Estimated by a model fitted to DFT

compound	method	remark	result
bct In(101) grown on hexagonal BaAgP(112̄0)	ML-predicted r²SCAN+rVV10	this method failed a lab check: work of separation	work per unit area to separate the interface into two free surfaces 1.08 J/m²
cubic ScSb(100) grown on hexagonal Sr(101̄1)	ML-predicted r²SCAN+rVV10	-	work per unit area to separate the interface into two free surfaces 1.19 J/m²
hexagonal AgCoO₂(101̄0) grown on 2H delafossite AgAlO₂(101̄0)	ML-predicted r²SCAN+rVV10	-	work per unit area to separate the interface into two free surfaces 2.7 J/m²
Pm-3m YbHg(111) on P63/mmc Ti2AlC(0001)	ML-predicted r²SCAN+rVV10	-	work per unit area to separate the interface into two free surfaces 2.76 J/m²
Pm-3m PrB6(111) on P63/mmc Ti2AlN(0001)	ML-predicted r²SCAN+rVV10	-	work per unit area to separate the interface into two free surfaces 4.06 J/m²
Ni(111) on top of LaGaO₃(120) (orthorhombic perovskite type)	ML-predicted r²SCAN+rVV10	this method failed a lab check: a work of adhesion's change between two substrates	reversible work per unit area to separate the interface into two free surfaces 1.54 J/m²
Cr(110) on top of TiAl-terminated Ti₃AlC(111) (antiperovskite type)	ML-predicted r²SCAN+rVV10	this method has passed no lab check, and failed one on pairs that react	reversible work per unit area to separate the interface into two free surfaces 4.42 J/m²
orthorhombic ZrSi(001) grown on cubic MgAg(100)	ML-predicted r²SCAN+rVV10	-	work per unit area to separate the interface into two free surfaces 2 J/m²
skutterudite IrAs₃(100) grown on PbFCl-type NdSF(001)	ML-predicted r²SCAN+rVV10	-	work per unit area to separate the interface into two free surfaces 0.71 J/m²
I4/mmm Pt2Si(112) on P21/m TiS3(001)	ML-predicted r²SCAN+rVV10	this method failed a lab check: work of separation	work per unit area to separate the interface into two free surfaces 0.7 J/m²
orthorhombic Bi₂TeO₆(010) grown on orthorhombic Bi₂SiO₅(110)	ML-predicted r²SCAN+rVV10	-	work per unit area to separate the interface into two free surfaces 0.73 J/m²
rhombohedral SrSn₂As₂(0001) grown on rutile-type RuO₂(110)	ML-predicted r²SCAN+rVV10	-	work per unit area to separate the interface into two free surfaces 1.12 J/m²
AgMg(110) on top of KMgF₃(110) (cubic perovskite type)	ML-predicted r²SCAN+rVV10	this method failed a lab check: a work of adhesion's change between two substrates	reversible work per unit area to separate the interface into two free surfaces 0.68 J/m²
cubic Ge(110) grown on cubic CaO(100)	ML-predicted r²SCAN+rVV10	-	work per unit area to separate the interface into two free surfaces 0.6 J/m²
L12 TmIn₃(110) grown on tetragonal Pt₂Si(112)	ML-predicted r²SCAN+rVV10	-	work per unit area to separate the interface into two free surfaces 2.78 J/m²
P-3m1 MgAl2C2(0001) on R-3 Ba2BiSbO6(10-11)	ML-predicted r²SCAN+rVV10	-	work per unit area to separate the interface into two free surfaces 1.16 J/m²